Estimates from a network trained on simulations for materials that may not exist

W(110)/orthorhombic perovskite-structured LaScO₃(001)
functional: ML-r²SCAN+rVV10 with HSE06 band edges
electron barrier: 1.77 eV

Ta(110) on MgTiO3(10−14) (ilmenite structure)
functional: ML-r²SCAN+rVV10 with HSE06 band edges
electron barrier: 0.83 eV

Au(111)/rock salt-structured ScN(001)
functional: ML-r²SCAN+rVV10 with HSE06 band edges
electron barrier: 0.18 eV

Al₃Sc(111)/orthorhombic perovskite-structured LaScO₃(100)
functional: ML-r²SCAN+rVV10 with HSE06 band edges
electron barrier: 1.80 eV